crystal  symmetry  case  functional  ionization potential [eV]
Au2BaF8 (102) surface  I-4, tetragonal  -  ML-r2SCAN  8.25
Al3KP4Sn (10-13) surface  P3m1, trigonal  -  ML-r2SCAN+rVV10  4.28
ZnGaPtN3  P21  (10-3) surface  ML-r2SCAN  5.22
Ni4Sb4TiZr2 (101) surface  I-42m, tetragonal  -  ML-r2SCAN+rVV10  4.40